Estimates from a network trained on simulations for known or invented materials:

| formula | symmetry | method | electronic permittivity |
|---|---|---|---|
| Ag2 Hg1 S4 Si1 | Pmn2<sub>1</sub>, #31 | ML-HSE06 | 6.04 |
| BaLa2CuO5 | I4cm | ML-HSE06 | 4.49 |